Estimated by a model fitted to DFT

| Crystal | Theory | Remark | Ideal work of separation [J/m^2] |
|---|---|---|---|
| LaMg2(110)/RbHoO2(0001) interface | ML-estimated r2SCAN+rVV10 | this method failed a lab check: work of separation | 0.3 |
| Pnnm CrB4(101) on Pnma NaMgF3(010) | ML-estimated r2SCAN+rVV10 | this method failed a lab check: work of separation | 0.8 |